{"compound": "CaCdInGe2", "space_group": "R-3m", "system": "(01-15) surface", "method": "ML-r²SCAN+rVV10", "surface formation energy [J m-2]": 0.70}